{"formula": "tetragonal AgInTe2", "sg": "I-42d, tetragonal", "case": "Mg dopant on an In site", "xc": "ML-r²SCAN+rVV10 with HSE06 band edges", "remark": "further charges may be stable", "E(-/0) - E_VBM [eV]": 0.0}
{"formula": "trigonal AsBO4", "sg": "P3121, trigonal", "case": "Sn dopant on an As site", "xc": "ML-r²SCAN with HSE06 band edges", "remark": "further charges may be stable", "E(-/0) - E_VBM [eV]": 2.2}